Estimates, from a fitted model

Columns: ML-estimated bulk modulus [GPa]; ML-estimated enthalpy of formation from the elements [eV/atom]; ML-estimated Debye characteristic temperature [K]
YGeCu: 91 -0.70 351
Mn$_{2}$InOs: 138 -0.03 285
TeBr$_{0.4}$Cl$_{3.6}$: 11.6 -0.65 140
Ca$_{0.8}$Sr$_{0.2}$Pd$_{2}$Ge$_{2}$: 92 -0.72 264
AgSnH5: 17.7 0.22 219
NiGeSe$_{3}$: 37.0 -0.38 208
SiO: 39.4 -2.1 518
Sr$_{0.92}$Ba$_{0.08}$ClF: 53 -3.6 303